Surrogate-model predictions

A vacancy on the C sublattice complexed with Sn substituting for C in 4H-silicon carbide was studied in estimated DFT-HSE06, where its complex binding energy (Sn_C^0 + V_C^2+ → (Sn_C–V_C)^2+, > 0 is attractive) equals 2.08 eV. Ta substituting for Zr complexed with Ni substituting for Zr in monoclinic zirconia was studied in surrogate DFT-HSE06, where its complex binding energy (Ni_Zr^2- + Ta_Zr^+ → (Ni_Zr–Ta_Zr)^-, > 0 is attractive) equals 0.51 eV. Within estimated DFT-HSE06, Ta on Hf's site next to interstitial Mn in monoclinic HfO2 [P21/c] is found to have a complex binding energy (Ta_Hf^+ + Mn_i^+ → (Ta_Hf–Mn_i)^2+, > 0 is attractive) of -0.01 eV. Sn on Al's site next to a vacancy of O in α-Al2O3 [R-3c] was studied in surrogate DFT-HSE06, where its complex binding energy (neutral pair from neutral constituents, > 0 is attractive) equals 2.37 eV. Within ML-DFT-HSE06, vanadium at an interstitial site complexed with Be substituting for Si in alpha-quartz silica [P3_221] is found to have a complex binding energy (E_F = E_v + E_g/2, > 0 is attractive) of 3.59 eV. The Ga self-interstitial complexed with Mg substituting for Ga in β-gallium oxide was studied in ML-estimated DFT-HSE06, where its complex binding energy (neutral pair from neutral constituents, > 0 is attractive) equals 4.17 eV. Zn substituting for Y complexed with Li substituting for Y in bixbyite yttrium oxide was studied in ML-DFT-HSE06, where its complex binding energy (Li_Y^0 + Zn_Y^+ → (Li_Y–Zn_Y)^+, > 0 is attractive) equals 1.39 eV. Within estimated DFT-HSE06, substitutional Mg complexed with substitutional Ge in silicon is found to have a complex binding energy (neutral pair from neutral constituents, > 0 is attractive) of 0.31 eV.